Estimated by a model fitted to DFT

bulk 2H-MoS2, 1NN complex of the P_S substitutional defect with the La-on-Mo substitution by ML-predicted HSE06 (remark: shallow levels aren't counted) => ε(-1/-2) referenced to the valence band edge 1.12 eV
orthorhombic Si2N2O, complex of Ga at a Si site and Y in place of one Si atom by estimated HSE06 => complex binding energy, Ga_Si(0) + Y_Si(+1) → Ga_Si–Y_Si(+1) 0.61 eV